Surrogate-model predictions

Task: estimate the estimated r²SCAN+rVV10 result for P-43m Cu3VSe4(100) on Pnma Ba3GeO(010).
Answer: work per unit area to separate the interface into two free surfaces 1.38 J/m2

Q: What does estimated r²SCAN+rVV10 give for tetragonal Zr<sub>3</sub>Ge (100) on a tetragonal BiOI (001) substrate (remark: this method failed a lab check: work of separation)?
A: The work per unit area to separate the interface into two free surfaces is 1.01 J/m2.

Q: What does estimated r²SCAN+rVV10 give for Pmmn Cu3Al(100) on Pm-3m HfRu(111)?
A: The work per unit area to separate the interface into two free surfaces is 3.69 J/m2.

Q: What does estimated r²SCAN+rVV10 give for cubic CrN (100) on a rhombohedral CuRhO<sub>2</sub> (01-12) substrate?
A: The work per unit area to separate the interface into two free surfaces is 2.76 J/m2.

Task: estimate the estimated r²SCAN+rVV10 result for Fm-3m RbI(110) on Pnma Ca3SiO(001).
Answer: work per unit area to separate the interface into two free surfaces 0.33 J/m2

Q: What does estimated r²SCAN+rVV10 give for SiO<sub>2</sub> (110) [I-42d] on an α-CdP<sub>2</sub> (010) substrate?
A: The work per unit area to separate the interface into two free surfaces is 1.68 J/m2.

Task: estimate the estimated r²SCAN+rVV10 result for orthorhombic PdF<sub>4</sub> (100) on a trigonal HfS<sub>2</sub> (0001) substrate.
Answer: work per unit area to separate the interface into two free surfaces 0.44 J/m2

Task: estimate the estimated r²SCAN+rVV10 result for Pm-3m TbZn(110) on Fd-3m LuIr2(100).
Answer: work per unit area to separate the interface into two free surfaces 3.61 J/m2

Task: estimate the estimated r²SCAN+rVV10 result for tetragonal TaO<sub>2</sub> (110) on a rock-salt MgO (100) substrate (remark: this method failed a lab check: work of separation).
Answer: work per unit area to separate the interface into two free surfaces 0.58 J/m2

Task: estimate the estimated r²SCAN+rVV10 result for tetragonal TiGa<sub>3</sub> (001) on a CsCl-type TbZn (100) substrate.
Answer: work per unit area to separate the interface into two free surfaces 2.91 J/m2

Q: What does estimated r²SCAN+rVV10 give for orthorhombic SrBi<sub>2</sub>Ta<sub>2</sub>O<sub>9</sub> (100) on a tetragonal SrMoO<sub>4</sub> (001) substrate?
A: The work per unit area to separate the interface into two free surfaces is 1.19 J/m2.

Q: What does estimated r²SCAN+rVV10 give for cubic Co<sub>2</sub>MnSi (111) on a hcp Lu (0001) substrate?
A: The work per unit area to separate the interface into two free surfaces is 4.15 J/m2.